{"formula": "LiTlHPO3", "sg": "#2", "xc": "ML-HSE", "estimated band gap [eV]": 5.01}